| crystal | space group | system | theory | remark | result |
|---|---|---|---|---|---|
| tetragonal UCuAs₂ | P4/nmm | - | ML-PBEsol | - | estimated band gap 0.00 eV |
| orthorhombic Ni (nickel) | Cmce | isolated Sn impurity | ML-r2SCAN+rVV10 | - | heat of solution from its element 0.11 eV |
| Be₅Au/AlGaAs₂(001) interface | - | - | ML-r2SCAN | - | interface energy 0.99 J/m² |
| double-layer CrO₂F₂ | - | - | ML-r2SCAN+rVV10 | this method failed a lab check | work of separation 0.248 J/m² |
| monoclinic Cs₂CuOHF₅ | P2 | - | ML-r2SCAN+rVV10 | - | energy of formation -2.24 eV/atom |
| MgS/SiGe (Ge fraction 0.65625) interface on a (001) In₀.₂₅Ga₀.₇₅As substrate | - | - | ML-HSE06+SOC | this method failed a lab check | electron barrier from the first layer into the second -0.64 eV |
| In2LaS | R-3m | - | ML-r2SCAN | - | plasma frequency 4.09 eV |
| orthorhombic Ba₁₀MoO₁₃ | Cmc2₁ | - | ML-r2SCAN | without LO-TO splitting | top optical phonon 643 cm-1 |
| a-As₂₁In₂₁Se₅₈ | - | - | ML-r2SCAN+rVV10 | a learned potential made the glass | formation energy -0.32 eV/atom |
| Ba₀.₅Ca₀.₅Sn₀.₅Ti₀.₅O₃/Ba₀.₅Pb₀.₅TiO₃ interface on a (001) LaGaO₃ substrate | - | - | an ML model of a dielectric-dependent hybrid+SOC | this method failed a lab check | electron barrier from the first layer into the second -1.32 eV |
| rhombohedral Sr₃B₂Te₆ | R3̄c | (0001) face | ML-r2SCAN | - | ionization energy 5.31 eV |
| a-Si₀.₉₃Sc₀.₀₇O₁.₉₆₅ | - | - | ML-HSE06 | a learned potential made the glass | estimated gap with tail states 6.24 eV |